{"formula": "CuTa13O33", "sg": "C2/m, #12", "case": "(001)-oriented surface, from the bulk band edges", "xc": "ML-HSE06", "ionization potential [eV]": 7.66}